Surrogate-model predictions

* rutile GeO2 [P42/mnm], Ga_Ge-Ga_Ge pair: ML-HSE06 (remark: shallow levels aren't counted) -1/-2 ionization level above the VBM 0.9 eV